# Learned estimates of DFT results for real and hypothetical materials

With ML-r2SCAN+rVV10, we obtain for Cu(001) bonded to MgAl$_{2}$O$_{4}$(001) (remark: this method failed a lab check) a separation work of 0.80 J m⁻².